Estimates, from a fitted model

# ML-estimated bandgap [eV]
Ce5P2S9Br3 = 2.3
Sr2Ni0.85Zn0.15SeS6 = 1.5
K2Cd3(B4O7)4 = 4.5
CuGa0.7In0.3Se2 (I-42d, no. 122) = 1.4
SnS0.88Se1.12 = 1.5
Al2CuTe0.3S3.2 = 2.9
Sr0.04Zn0.96O = 3.2
KSbTi2S6 = 1.4
CdTe0.92Se0.08 = 1.4
Cu2Ga0.06Ge0.94Se3 = 1.1
Sn0.98Pb0.02S = 1.1
As3Sn3Ni2I7 = 1.1
Rb2H3C3Br3O4 = 4.2
Ba2CaN2 = 1.4
Tl2Te0.8S0.2 = 0.36
Sr3N2 = 1.0
Cs2BeH4 = 5.2
CsPbI1.81Br1.19 = 2.1
NaGdPbS3 = 2.2
NaHoS2O6 = 5.7
Cs4Bi2CuCl12 = 2.1
Dy0.1VBi0.9O4 = 2.7
GaFe2ClO4 = 2.1
Ce5B2Cl9 = 1.9